# Properties predicted by machine learning for known or invented materials (not calculations)

formula; symmetry; theory; remark; result
NiCuS2; P41212; ML-r2SCAN+U; -; shear modulus 23.1 GPa
FrLa2AgS4; Cmcm; ML-r2SCAN+rVV10; -; hole mass 1.52 m_e
amorphous SiO2-MgO-P2O5 (molar ratio 69.8:26:4.2); -; ML-r2SCAN+rVV10; a learned potential made the glass; formation energy -2.92 eV/atom
HfSiS/monolayer PtSe2 contact; -; ML-r2SCAN+rVV10; -; unrelaxed work of separation 0.30 J/m²